Estimates only: a machine-learned model predicted what each named method would give, and no value below is a calculation or measurement. Some random noise has been added.

For a Cl substitutional on Se paired with an interstitial Cu atom (Cl_Se–Cu_i) in 2H-tungsten(IV) selenide, the ML-predicted HSE06 hybrid DFT binding energy (positive if they attract) (between neutral defects) is -0.1 eV.
Density functional theory with ML-predicted HSE06 hybrid DFT puts the binding energy E_b (energy cost of separating the pair) for neutral pair from neutral constituents for a substitutional C impurity at the Si site neighboring a substitutional W impurity at the Si site in zinc-blende SiGe (ordered alloy) at about 0.3 eV.
ML-predicted r2SCAN meta-GGA predicts the relaxed work of separation (impurity left on the energetically preferred surface) for an interface holding 8.0e14 atoms/cm² of P between In (101) and Ta$_{2}$C (0001) (remark: not checked against measurements) to be 0.8 J/m^2.
For a system consisting of a defect pair of Mn substituting for Zr and Fe substituting for Hf (Mn_Zr–Fe_Hf) in HfZrO4 (Pc, no. 7, alloy in an ordered configuration), the ML-predicted HSE06 hybrid DFT binding energy (positive if they attract) (between neutral defects) is 1.21 eV.
Q: What is the ML-predicted HSE06 hybrid DFT E$_{bind}$ (energy cost of separating the pair) for neutral pair from neutral constituents for interstitial Cu next to interstitial Li in rutile SnO2 (P42/mnm)? A: 0.8 eV.
According to ML-predicted r2SCAN meta-GGA, the relaxed separation energy per unit area for Nb (110) bonded to CaF$_{2}$ (111) with 4.7e14 atoms/cm² of S in between (remark: not checked against measurements) equals 0.3 J/m^2.
In ML-predicted HSE06 hybrid DFT, the neutral-interstitial binding energy associated with interstitial Ru attached to a monovacancy with three Sn substituted in its first shell in diamond cubic silicon is 2.66 eV.
Estimated complex binding energy for neutral pair from neutral constituents (positive means attraction) for a substitutional Mo atom adjacent to a substitutional Re atom in Ge (ML-predicted HSE06 hybrid DFT): 1.8 eV.
For a system consisting of a hydrogen–hydrogen defect pair (H_O–H_O) in Cu2O (No. 224), the ML-predicted HSE06 hybrid DFT association energy (positive = bound) for neutral pair from neutral constituents is about 0.4 eV.
Evaluating the interface segregation energy (lowest-energy interface site minus semiconductor bulk site) for Ru on Si (110) with As at a site normally held by Si at the interface (remark: an idealized interface) with ML-predicted r2SCAN meta-GGA gives -0.87 eV.
Within ML-predicted r2SCAN meta-GGA, the impurity-modified work of separation for the Rh (001)/PdCoO$_{2}$ (01$\bar{1}$2) interface after the addition of N at a dose of 5.8e14 cm^-2 (remark: not checked against measurements) comes to about 1.12 J/m^2.
The bulk-to-interface transfer energy (dopant energy at the best interface site minus that in the semiconductor) for V$_{5}$Si$_{3}$ on Ge (001) with Zn at a site normally held by Ge at the interface (remark: an idealized interface), according to ML-predicted r2SCAN meta-GGA, is -1.1 eV.
The ML-predicted HSE06 hybrid DFT functional places the stepwise interstitial binding energy for a single Na interstitial added to a complex of one vacancy and three N on adjoining lattice sites in Si (remark: all defects neutral) at about 3.7 eV.
Question: For the Pt (111)/Li$_{2}$O (111) boundary decorated with 4.8e14 atoms/cm² of Cl (remark: not checked against measurements), what is the work of separation (relaxed, with the impurity staying on whichever surface gives the lower energy) in ML-predicted r2SCAN meta-GGA? Answer: 0.5 J/m^2.
Note on the B–Al complex (B_i–Al_Ge) in α-Ge: E_bind (> 0 is attractive) for neutral defects with ML-predicted HSE06 hybrid DFT is 0.8 eV.
The relaxed interfacial work of separation that ML-predicted r2SCAN meta-GGA assigns to Au (111) on MgWO$_{4}$ (010) with a sheet density of 1.4e15 S atoms per cm² between them (remark: not checked against measurements) is 0.0 J/m^2.
